Cu(111) on ZnAl2O4(001) (spinel structure) by ML-r²SCAN+rVV10 with HSE06 band edges => n-SBH 2.6 eV
Ir(111)–GaN(101̄0) interface by ML-r²SCAN+rVV10 with HSE06 band edges => n-SBH 1.7 eV
Os(0001)–BeO(101̄0) interface by ML-r²SCAN+rVV10 with HSE06 band edges => n-SBH 5.6 eV
Pd(111) on GaN(11−20) (wurtzite structure) by ML-r²SCAN+rVV10 with HSE06 band edges => n-SBH 1.6 eV
Co(0001)–Li₃PO₄(110) interface by ML-r²SCAN+rVV10 with HSE06 band edges => n-SBH 4.7 eV
NiAl(110)–InTaO₄(010) interface by ML-r²SCAN+rVV10 with HSE06 band edges => n-SBH 1.5 eV
RuAl(110)–KBr(001) interface by ML-r²SCAN+rVV10 with HSE06 band edges => n-SBH 2.1 eV
Ag(111)–NaF(110) interface by ML-r²SCAN+rVV10 with HSE06 band edges => n-SBH 3.9 eV
Na(110) on YF3(111) (β-YF3 structure) by ML-r²SCAN+rVV10 with HSE06 band edges => n-SBH 2.4 eV
W(110)–Ta₂O₅(100) interface by ML-r²SCAN+rVV10 with HSE06 band edges => n-SBH 1.1 eV
NiAl(110) on Li-ended LiAlO2(101) (γ-LiAlO2 structure) by ML-r²SCAN+rVV10 with HSE06 band edges => n-SBH 2.6 eV
Bi(0001)–Si-terminated La₂SiO₅(010) interface by ML-r²SCAN+rVV10 with HSE06 band edges => n-SBH 2.6 eV
Al₃Sc(111)–SrMoO₄(001) interface by ML-r²SCAN+rVV10 with HSE06 band edges => n-SBH 0.6 eV
Pd(001) on BaWO4(101) (scheelite structure) by ML-r²SCAN+rVV10 with HSE06 band edges => n-SBH 3.0 eV
Ti(0001)–La₂SiO₅(100) interface by ML-r²SCAN+rVV10 with HSE06 band edges => n-SBH 1.5 eV
Ce(111)–tetragonal zirconia-structured HfO₂(101) interface by ML-r²SCAN+rVV10 with HSE06 band edges => n-SBH 1.6 eV
NiAl(110) on MgO(110) (rock salt structure) by ML-r²SCAN+rVV10 with HSE06 band edges => n-SBH 2.8 eV
CuZn(110)–YVO₄(110) interface by ML-r²SCAN+rVV10 with HSE06 band edges => n-SBH 0.3 eV
Cu(001)–Hf-terminated SrHfO₃(010) interface by ML-r²SCAN+rVV10 with HSE06 band edges => n-SBH 2.4 eV
Pd(001)–ZnWO₄(010) interface by ML-r²SCAN+rVV10 with HSE06 band edges => n-SBH 1.0 eV
Ag(111) on Nb2O5(111) (B-type pentoxide structure) by ML-r²SCAN+rVV10 with HSE06 band edges => n-SBH 0.5 eV
Pt(001) on LiCl(001) (rock salt structure) by ML-r²SCAN+rVV10 with HSE06 band edges => n-SBH 4.5 eV
Pt(001)–Ta₃N₅(011) interface by ML-r²SCAN+rVV10 with HSE06 band edges => n-SBH 0.6 eV
Ni(001)–La₂O₃(0001) interface by ML-r²SCAN+rVV10 with HSE06 band edges => n-SBH 1.9 eV
Ir(111)–NaTaO₃(120) interface by ML-r²SCAN+rVV10 with HSE06 band edges => n-SBH 0.9 eV
CuZn(110)–HfSiO₄(100) interface by ML-r²SCAN+rVV10 with HSE06 band edges => n-SBH 2.6 eV
Pb(001)–Sn-terminated CaSnO₃(010) interface by ML-r²SCAN+rVV10 with HSE06 band edges => n-SBH 1.2 eV
Al₃Sc(111)–diamond-structured C(110) interface by ML-r²SCAN+rVV10 with HSE06 band edges => n-SBH 4.1 eV
Al(111)–Si-terminated La₂SiO₅(010) interface by ML-r²SCAN+rVV10 with HSE06 band edges => n-SBH 1.6 eV
Cu₃Au(111)–MoO₃(100) interface by ML-r²SCAN+rVV10 with HSE06 band edges => n-SBH 0.4 eV
Ga(010) on Li2CO3(001) (zabuyelite structure) by ML-r²SCAN+rVV10 with HSE06 band edges => n-SBH 4.3 eV
Cu(001)–SnO₂(100) interface by ML-r²SCAN+rVV10 with HSE06 band edges => n-SBH -0.3 eV